At the ML-DFT (r2SCAN) level, a-Al$_2$O$_3$ with a Sn$_3$Hf overlayer (remark: a learned potential made the glass) shows a work of separation W$_{sep}$ without relaxation of 0.61 J/m².

At the ML-DFT (r2SCAN) level, the Ho/InAlP$_2$(110) contact shows an interfacial energy σ of -3.08 J/m².